Estimates, from a fitted model

# ML-estimated C_11 [GPa]; ML-estimated formation enthalpy [eV/atom]; ML-estimated melting point [kelvins]; ML-estimated linear thermal expansion coefficient [10⁻⁶/K]; ML-estimated polycrystalline shear modulus [GPa]
P0.83Sn0.17 (R-3m) = 106 -0.05 906 10.7 28
W3Ga7 = 248 -0.04 1453 10.3 78
Nb0.92Mo0.08P1.97 (P6/mmm) = 327 -0.75 1863 7.2 120
Nb3.9Ge0.1 = 251 -0.06 2549 7.7 37
Ga0.96Pb0.04 (Fm-3m) = 78 -0.02 436 20.9 21
Mn2Ge3O8 = 237 -2.04 1655 7.2 66
LaNi = 70 -0.27 1138 14.0 14
Hf0.92Ti0.08 = 170 -0.05 2174 6.5 52
Ti0.9Sc0.1C0.91 = 487 -0.96 3007 8.3 180
V0.87Cr0.13 = 255 -0.03 2006 8.5 48
HgIr = 256 0.24 1385 11.5 53
Pd0.7Au3.3 = 214 -0.06 1303 13.7 35
C0.9975Ga0.0025 = 1083 -0.03 2375 1.2 525
Fe0.7Pt0.3 = 182 -0.13 1607 9.5 55
Sc3Ti2Mo12 = 281 -0.07 2129 6.8 68
Ti0.25Zr0.75N0.56 (Fm-3m) = 338 -1.50 2450 6.9 100
AgCdF3 = 120 -1.87 964 17.6 21
CsBaF3 = 66 -3.64 1282 23.9 16
MnGaCu2 = 123 -0.12 1181 17.9 43
Cr1.19Ga0.81O3 = 326 -2.35 2311 7.0 100
IB2 (P63/mmc) = 144 -0.14 1246 14.8 29
Mg2ZrC2 = 288 -0.46 2174 9.0 90
Tc0.85Pd0.15 = 457 -0.08 2123 7.4 130
NaGaSe2 = 58 -1.02 1042 20.7 14